## rhombohedral NiPd3As8 (space group #148)
ML-r2SCAN meta-GGA results
Young's modulus: 169 GPa

## Nb2TeO6 (space group P21/c)
ML-r²SCAN+rVV10 results
Young's modulus: 110 GPa

## trigonal Mn2PtO6 (space group #150)
ML-r2SCAN meta-GGA results
Young's modulus: 322 GPa

## monoclinic Rb2Hg3O4 (space group #8)
ML-r2SCAN meta-GGA results
Young's modulus: 26.9 GPa

## monoclinic MoIrB2 (space group #11)
ML-r2SCAN meta-GGA results
Young's modulus: 403 GPa

## Ge4Te3S (space group P-1)
ML-r²SCAN+D4 results
Young's modulus: 41.1 GPa

## Rb2ZnO2 (space group Ibam)
ML-r2SCAN meta-GGA results
Young's modulus: 32.1 GPa

## monoclinic Zr(SO3)2 (space group #14)
ML-r2SCAN meta-GGA results
Young's modulus: 59 GPa

## hexagonal Al3AsS3 (space group #186)
ML-r²SCAN+rVV10 results
Young's modulus: 74 GPa

## rhombohedral Tl2AgI3 (space group #148)
ML-r²SCAN+rVV10 results
Young's modulus: 21.3 GPa

## hexagonal CoNiPbSe4 (space group #194)
ML-r2SCAN meta-GGA results
Young's modulus: 55 GPa

## rhombohedral KCs2Cu3As2 (space group #166)
ML-r2SCAN meta-GGA results
Young's modulus: 23.6 GPa